Machine-learning estimates, not calculations

monoclinic HfO2, Be atom occupying a Hf site paired with F in place of one O atom | ML-predicted HSE06 | complex binding energy for total charge +2: 0.37 eV
4H-SiC [P63mc], first-neighbour pair formed by Ru at a site normally held by C and interstitial O | surrogate HSE06 | complex binding energy with E_F at the valence band's top: 0.51 eV